Machine-learning estimates, not calculations

Task: estimate the ML-hybrid DFT (HSE06) result for Ti on Zn's site next to Zr on Zn's site in wurtzite ZnO (P63mc).
Answer: pair binding energy for Ti_Zn^• + Zr_Zn^•• + e⁻ -> (Ti_Zn–Zr_Zn)^•• (isolated defects minus complex) -0.34 eV